non-crystalline 45.8SnO2·38.5ZnO·11.5SiO2·4.2Ga2O3 by ML-r2SCAN+rVV10 (remark: a learned potential made the glass) -> Young's modulus 110 GPa
amorphous Si74Fe21Al5 oxide by ML-r2SCAN+rVV10 (remark: a learned potential made the glass) -> Young's modulus 65 GPa
non-crystalline 27.4In2O3·47.1ZnO·25.5WO3 by ML-r2SCAN+rVV10 (remark: a learned potential made the glass) -> Young's modulus 85 GPa
a-Zr64Fe26Nb10 by ML-r2SCAN meta-GGA (remark: a learned potential made the glass; the modulus is about 15% above a fully relaxed glass's) -> Young's modulus 71 GPa
non-crystalline (In2O3)0.613(ZnO)0.29(SnO2)0.097 by ML-r2SCAN+rVV10 (remark: a learned potential made the glass) -> Young's modulus 108 GPa
non-crystalline 81WO3·19ZrO2 by ML-r2SCAN+rVV10 (remark: a learned potential made the glass) -> Young's modulus 42.6 GPa
non-crystalline 53WO3·32SnO2·10ZrO2·5GeO2 by ML-r2SCAN+rVV10 (remark: a learned potential made the glass) -> Young's modulus 57 GPa
amorphous La53Sc47 oxynitride with 50% N by ML-r2SCAN+rVV10 (remark: a learned potential made the glass) -> Young's modulus 91 GPa
amorphous Al73Sr16Si11 oxide by ML-r2SCAN+rVV10 (remark: a learned potential made the glass) -> Young's modulus 108 GPa
amorphous C60H40 at 2.417 g/cm³ by ML-r2SCAN+rVV10 (remark: a learned potential made the glass) -> Young's modulus 363 GPa
non-crystalline 48.4La2O3·41.3ZrO2·10.3B2O3 by ML-r2SCAN+rVV10 (remark: a learned potential made the glass) -> Young's modulus 89 GPa
non-crystalline Ti0.52Si0.48O0.878N0.748 by ML-r2SCAN+rVV10 (remark: a learned potential made the glass) -> Young's modulus 145 GPa
non-crystalline Si43As32Te25 by ML-r2SCAN+rVV10 (remark: a learned potential made the glass) -> Young's modulus 35.9 GPa
non-crystalline Zn30Si64S6 by ML-r2SCAN+rVV10 (remark: a learned potential made the glass) -> Young's modulus 92 GPa
non-crystalline Ge11Sb21Te53Se15 by ML-r2SCAN+rVV10 (remark: a learned potential made the glass) -> Young's modulus 19.8 GPa
non-crystalline 86.4HfO2·13.6Y2O3 by ML-r2SCAN+rVV10 (remark: a learned potential made the glass) -> Young's modulus 141 GPa
non-crystalline As68Sb3Te29 by ML-r2SCAN+rVV10 (remark: a learned potential made the glass) -> Young's modulus 23.2 GPa
non-crystalline Ge14P24S62 by ML-r2SCAN+rVV10 (remark: a learned potential made the glass) -> Young's modulus 14.4 GPa
amorphous In50Nb30Zr20 oxide by ML-r2SCAN+rVV10 (remark: a learned potential made the glass) -> Young's modulus 103 GPa
non-crystalline Si0.81P0.19O0.838N0.838 by ML-r2SCAN+rVV10 (remark: a learned potential made the glass) -> Young's modulus 153 GPa
non-crystalline Si23As25Se24S28 by ML-r2SCAN+rVV10 (remark: a learned potential made the glass) -> Young's modulus 15.0 GPa
non-crystalline 56.1Ta2O5·19.3La2O3·24.6HfO2 by ML-r2SCAN+rVV10 (remark: a learned potential made the glass) -> Young's modulus 94 GPa
amorphous Si74B20Al6 oxynitride with 46% N by ML-r2SCAN+rVV10 (remark: a learned potential made the glass) -> Young's modulus 135 GPa
amorphous Mo86Hf14 oxynitride with 7% N by ML-r2SCAN+rVV10 (remark: a learned potential made the glass) -> Young's modulus 55 GPa